formula  space group  system  method  r2SCAN-BTE orientationally averaged lattice thermal conductivity at 300 K in the isotopically pure limit [W m⁻¹ K⁻¹]
tetragonal Y3Ce3S8F2  P4/ncc  temperature: 300  ML-r2SCAN meta-GGA  1.57